Predictions of a model fitted to DFT.

Task: estimate the ML-DD-RSH-CAM result for a C atom occupying an O lattice site (CO) in α-B6O (remark: further charges may be stable).
Answer: (0/−) CTL above the VBM 2.4 eV

Q: What does ML-r2SCAN meta-GGA give for a (11-20)-oriented surface of Ni2GaO2N (space group P3m1)?
A: The ionisation energy is 4.8 eV.